Estimated by a model fitted to DFT

| Compound | Case | Method | Remark | Result |
|---|---|---|---|---|
| bixbyite Y2O3 | Li_Y–N_O center | ML-estimated HSE06 hybrid DFT | shallow levels aren't counted | trap level Et − Ev (2+/+) 1.9 eV |
| periclase (MgO) | F_O–Zr_Mg center | ML-estimated HSE06 hybrid DFT | - | complex binding energy for F_O^{+} + Zr_Mg^{2+} -> (F_O-Zr_Mg)^{3+} (energy released on pairing) -1.12 eV |